Surrogate-model predictions

{"formula": "4H-CSi", "case": "silver–gallium defect pair (Ag_C–Ga_Si)", "xc": "estimated HSE06", "binding energy of the complex (> 0 is attractive) for neutral defects [eV]": 1.86}
{"formula": "wurtzite AlN", "sg": "P63mc", "case": "Mg on Al's site next to Mn on Al's site", "xc": "ML-estimated HSE06", "binding energy of the complex (> 0 is attractive) for E_F at the CBM [eV]": -0.56}
{"formula": "HfZrO4", "sg": "Pc", "case": "K on Hf's site next to a vacancy of O, an ordered alloy", "xc": "surrogate HSE06", "binding energy of the complex (> 0 is attractive) for K_Hf[0] + v_O[2+] ⇌ (K_Hf-v_O)[2+] [eV]": 1.52}
{"formula": "monoclinic HfO2", "case": "potassium–nitrogen defect pair (K_i–N_i)", "xc": "ML-predicted HSE06", "binding energy of the complex (> 0 is attractive) for K_i[+] + N_i[3+] ⇌ (K_i-N_i)[4+] [eV]": -0.22}